Surrogate-model predictions

At the surrogate HSE06 level, N occupying one O site adjacent to Ca at a site normally held by Hf in polar orthorhombic HfO2 shows a binding energy (positive if they attract) (Fermi level at mid-gap) of -0.67 eV.
At the ML-HSE06 level, tin in place of one zirconium atom beside hafnium in place of one zirconium atom in monoclinic ZrO2 in P21/c shows an association energy for Hf_Zr(0) + Sn_Zr(-2) → Hf_Zr–Sn_Zr(-2) of 0.01 eV.
According to ML-HSE06, the Sb_Si-Fe_i pair in silicon has an equilibrium binding energy at the valence band's top of -0.4 eV.
According to estimated HSE06, a Cl_C substitution next to a S atom occupying a C site in 4H-SiC has a binding energy for all-neutral constituents of 0.72 eV.
According to ML-HSE06, S at a site normally held by O immediately neighbouring interstitial Mn in bixbyite In2O3 has an energy gain upon S_O(0) + Mn_i(+2) → S_O–Mn_i(+2) of 0.1 eV.